Estimated by a model fitted to DFT

Al₂TiO₅ (010) (Cmcm) covered by PrCd (111) (Pm3̄m) by ML-estimated r2SCAN+rVV10 (remark: this method failed a lab check: work of separation) -> ideal work of separation (W_sep) 1.28 J m-2
zircon-type HfSiO₄ (101)/Co (0001) interface by ML-estimated r2SCAN+rVV10 (remark: this method failed a lab check: a work of adhesion's change between two substrates) -> separation work 1.33 J m-2
Li (110) (Im3̄m) covered by Al (100) (Fm3̄m) by ML-estimated r2SCAN+rVV10 -> ideal work of separation (W_sep) 1.79 J m-2
Li₂ZrF₆ (101̄0) (P3̄1m) covered by Ni₃Si (110) (Pm3̄m) by ML-estimated r2SCAN+rVV10 (remark: this method failed a lab check: work of separation) -> ideal work of separation (W_sep) 0.63 J m-2
Fm-3m TbAs(100) on Pbcn FeAl3Si2(001) by ML-estimated r2SCAN+rVV10 -> ideal work of separation (W_sep) 1.92 J m-2
GeSe (001) (Pnma) covered by SrO (100) (Fm3̄m) by ML-estimated r2SCAN+rVV10 -> ideal work of separation (W_sep) 0.89 J m-2
AlP (110) (F4̄3m) covered by Sr₂B₂O₅ (001) (P2₁/c) by ML-estimated r2SCAN+rVV10 -> ideal work of separation (W_sep) 1.69 J m-2
Y₄C₅ (110) (Pbam) covered by TaS₂ (0001) (P6₃/mmc) by ML-estimated r2SCAN+rVV10 -> ideal work of separation (W_sep) 1.68 J m-2
LaNi₂ (111) (Fd3̄m) covered by ZrSi (010) (Cmcm) by ML-estimated r2SCAN+rVV10 -> ideal work of separation (W_sep) 2.39 J m-2
Ta₆S (100) (C2/c) covered by WC (112̄0) (P6̄m2) by ML-estimated r2SCAN+rVV10 -> ideal work of separation (W_sep) 4.29 J m-2
InGaP₂ (112) (P4̄m2) [zincblende (110)] covered by RbO (011) (Immm) by ML-estimated r2SCAN+rVV10 -> ideal work of separation (W_sep) 0.3 J m-2
P4/mbm Hf3Si2(100) on Pnma CaZrO3(010) by ML-estimated r2SCAN+rVV10 (remark: this method failed a lab check: work of separation) -> ideal work of separation (W_sep) 1.9 J m-2
Y₂Si₂O₇ (110) (C2/m) covered by TmMg (100) (Pm3̄m) by ML-estimated r2SCAN+rVV10 (remark: this method failed a lab check: work of separation) -> ideal work of separation (W_sep) 1.58 J m-2
LaSe (100) (Fm3̄m) covered by Mo₂N (001) (I4₁/amd) by ML-estimated r2SCAN+rVV10 -> ideal work of separation (W_sep) 1.89 J m-2
TaNi₂ (001) (I4/mmm) covered by V₂B₃ (010) (Cmcm) by ML-estimated r2SCAN+rVV10 -> ideal work of separation (W_sep) 5.05 J m-2
Si-terminated FeSi-type CoSi (111)/Ag (001) interface by ML-estimated r2SCAN+rVV10 (remark: this method has passed no lab check, and failed one on pairs that react) -> separation work 2.38 J m-2
Fm-3m CoSi2(110) on R-3m Bi2GeTe4(0001) by ML-estimated r2SCAN+rVV10 (remark: this method failed a lab check: work of separation) -> ideal work of separation (W_sep) 0.87 J m-2
Pnma Ru2Si(010) on R-3m RbHoSe2(10-14) by ML-estimated r2SCAN+rVV10 (remark: this method failed a lab check: work of separation) -> ideal work of separation (W_sep) 1.25 J m-2
CuSbS₂ (001) (Pnma) covered by V₃B₂ (100) (P4/mbm) by ML-estimated r2SCAN+rVV10 (remark: this method failed a lab check: work of separation) -> ideal work of separation (W_sep) 3.3 J m-2
TiGe₂ (111) (Fddd) covered by TaN (100) (Fm3̄m) by ML-estimated r2SCAN+rVV10 -> ideal work of separation (W_sep) 2.1 J m-2
Cmcm TaB(010) on Pm-3m HoHg(100) by ML-estimated r2SCAN+rVV10 -> ideal work of separation (W_sep) 3.81 J m-2
Ta₂Se₃ (101̄) (P2₁/m) covered by YPd₃ (110) (Pm3̄m) by ML-estimated r2SCAN+rVV10 -> ideal work of separation (W_sep) 1.55 J m-2
TiAl₃ (001) (I4/mmm) covered by VB₂ (101̄1) (P6/mmm) by ML-estimated r2SCAN+rVV10 -> ideal work of separation (W_sep) 3.85 J m-2
Ca-terminated orthorhombic perovskite-type CaZrO₃ (010)/AgMg (110) interface by ML-estimated r2SCAN+rVV10 (remark: this method failed a lab check: a work of adhesion's change between two substrates) -> separation work 0.99 J m-2